ML-HSE06 predicts that an aluminum atom occupying a beryllium lattice site (Al_Be) in BeZnSi2N4 [No. 82] (remark: further charges may be stable) has a donor level (+/0) above Ev of 4.8 eV.

ML-r²SCAN gives InPd9Nb2 [No. 123] an estimated band gap Eg of 0.0 eV.

ML-r²SCAN predicts that Pt2RhFe [No. 162] has a free-carrier plasma frequency of 5.8 eV.

an ML model of a dielectric-dependent hybrid + spin-orbit coupling predicts that the β-Al0.25In0.25Ga1.5O3/β-Al0.5In0.5GaO3 heterojunction (substrate: β-Al0.5Ga1.5O3(010)) (remark: this method failed a lab check) has a conduction band offset Ec(β-Al0.5In0.5GaO3) − Ec(β-Al0.25In0.25Ga1.5O3) of -0.1 eV.

ML-r²SCAN predicts that WMgRa2O6 [No. 225] has an isotopically pure average lattice thermal conductivity at 300 K (r2SCAN, BTE) of 7 W/m-K.

ML-r²SCAN gives amorphous Sn76Al20Mg4 oxide (remark: a learned potential made the glass) a static dielectric constant of 14.

ML-r²SCAN+rVV10 with HSE06 band edges gives TiN(001) on top of Ti-terminated CaTiO3(010) an n-SBH of 0.2 eV.

ML-r²SCAN predicts that GeS [Fm-3m] has a B0 of 72 GPa.